Machine-learning estimates, not calculations

| crystal | symmetry | system | theory | migration barrier [eV] |
|---|---|---|---|---|
| cuprite cuprous oxide | Pn-3m, No. 224 | Ru$_{i}$ migration, 1+ charge state | ML-r²SCAN | 0.75 |
| polar orthorhombic hafnium oxide | Pca2$_1$, No. 29 | As$_{i}$ migration, 3+ charge state | ML-predicted r²SCAN | 1.87 |
| zinc-blende cadmium telluride | F-43m, No. 216 | Zr$_{i}$ migration, 2+ charge state | surrogate r²SCAN | 1.24 |
| fluorite-type calcium fluoride | Fm-3m, No. 225 | As$_{i}$ migration, 1+ charge state | ML-predicted HSE06 | 1.14 |
| GaSb | F-43m | W migration by the interstitial mechanism, zinc-blende, charge +1 | ML-r²SCAN | 0.94 |
| ZrO2 | P42/nmc | Cl migration by the interstitial mechanism, tetragonal, charge +3 | ML-r²SCAN | 1.56 |
| YOF | R-3m | S migration by the interstitial mechanism, rhombohedral, charge 0 | ML-HSE06 | 1.16 |
| SiC | F-43m | Co migration by the interstitial mechanism, 3C, charge 0 | estimated r²SCAN | 1.84 |
| GaN | P63mc | Ag migration by the interstitial mechanism, wurtzite, charge +2 | ML-predicted r²SCAN | 0.81 |
| zinc-blende gallium phosphide | F-43m, No. 216 | diffusion of Ga-site Mo via Ga vacancies, neutral charge state | ML-estimated r²SCAN | 2.35 |
| SiO2 | P3221 | I migration by the vacancy mechanism, α-quartz, on O's site, paired with a vacancy of O, charge +3 | surrogate r²SCAN | 3.76 |
| bixbyite scandium oxide | Ia-3, No. 206 | Sn$_{i}$ migration, 2+ charge state | ML-r²SCAN | 1.58 |
| tetragonal tin monoxide | P4/nmm, No. 129 | Si$_{i}$ migration, 2+ charge state | ML-estimated HSE06 | 1.04 |
| hexagonal lanthanum oxide | P-3m1, No. 164 | diffusion of La-site As via La vacancies, 1- charge state | ML-r²SCAN | 2.19 |
| rhombohedral lanthanum aluminate | R-3c, No. 167 | Mo$_{i}$ migration, 1+ charge state | estimated r²SCAN | 1.64 |
| HfSiO4 | I41/amd | Co migration by the interstitial mechanism, zircon-type, charge +3 | ML-estimated r²SCAN | 1.1 |